Estimates for ideal, clean interfaces

Compound  Functional  Remark  Work of separation [J/m^2]
tetragonal W2B(211)/cubic Ca3SnO(110)  ML-r2SCAN+rVV10  this method failed a lab check: work of separation  1.65